We used a machine-learned model to estimate what the named method would give for every value below; these are not calculations or measurements. Some random noise has been added.

ML-hybrid DFT (HSE06) binding energy (positive if they attract) (between neutral defects) for Be on Si's site next to Zr on Si's site in diamond cubic Si (Fd-3m): about 1.5 eV.
Within the ML-DFT (r2SCAN) approximation, the interfacial dopant segregation energy for an interface between CoSi and Si(110) containing interstitial H (remark: an idealized interface) takes the value -1.3 eV.
The ML-hybrid DFT (HSE06) number for the association energy for neutral defects (> 0 is attractive) of Ag on N's site next to Bi on Si's site in Si2N2O (Cmc21) is about 6.74 eV.
Our ML-hybrid DFT (HSE06) estimate of the capture energy (drop in energy on adding one neutral interstitial to the neutral cluster) for an interstitial Hf atom held at a dopant-vacancy complex of composition S3V in diamond cubic Si (Fd-3m) is 2.7 eV.
The ML-DFT (r2SCAN) segregation energy per atom (most stable interface position minus a position inside the semiconductor) for the Ta_i defect at the junction of Mo3Ga and Si(111) (remark: an idealized interface) is -2.92 eV.
Using ML-hybrid DFT (HSE06), we find that the association energy for neutral defects (> 0 is attractive) for Bi on O's site next to interstitial Pt in tetragonal SrTiO3 (I4/mcm) is about 2.5 eV.
When the H interstitial at an interface site in the YGe/Si(001) stack (remark: an idealized interface) is treated with ML-DFT (r2SCAN), the segregation energy (energy change on moving the dopant from inside the semiconductor to its most stable interface site) is -2.05 eV.
What does ML-hybrid DFT (HSE06) give for the binding energy Eb for neutral defects (positive if bound) of As on O's site next to N on O's site in β-Ga2O3 (C2/m)? 0.2 eV.
ML-DFT (r2SCAN) interface segregation energy (referenced to the dopant inside the semiconductor, negative if the best interface site attracts it) for In substituting for Ge at the interface between ScGe and Ge(111) (remark: an idealized interface): -0.8 eV.
When a single N interstitial at the buried interface of NbIr-covered SiGe(001) (remark: an idealized interface) is treated with ML-DFT (r2SCAN), the segregation energy is about -2.5 eV.
When the YC2/Si(110) interface with O at an interstitial site (remark: an idealized interface) is treated with ML-DFT (r2SCAN), the segregation energy (minimum dopant energy over interface sites minus its energy within the semiconductor) is -0.17 eV.
Note that the ML-r2SCAN+rVV10 relaxed separation energy per unit area for Ir(111) in contact with Na2O(111) across an interface containing 1.9 atoms of Ti per square nanometre (remark: this method failed a lab check: a work of adhesion's change between two substrates) is 1.54 J/m^2.
At the ML-DFT (r2SCAN) level, the minimum segregation energy (interface minus semiconductor interior, at the most favourable site) for Sb on the Si sublattice at the interface of ErSi (CrB type) on Si(110) (remark: an idealized interface) is -0.58 eV.
Applied to Mn$_{\mathrm{i}}$-Bi$_{\mathrm{O}}$ in θ-aluminum(III) oxide (C2/m, monoclinic), ML-hybrid DFT (HSE06) gives the E$_{bind}$ (positive means attraction) for neutral defects as 2.82 eV.
